Machine-learning estimates, not calculations

compound, symmetry, case, method, result
beta-Ga2O3, C2/m, Mo_Ga–Na_i pair, ML-predicted HSE06, binding energy (positive if they attract) (Mo_Ga(+1) + Na_i(+1) → Mo_Ga–Na_i(+2)) -0.33 eV
InGaZnO4, P2/m, "Be_Ga–Lu_Ga pair, alloy in an ordered configuration", ML-HSE06, binding energy (positive if they attract) (Be_Ga(+1) + Lu_Ga(0) → Be_Ga–Lu_Ga(+1)) 0.61 eV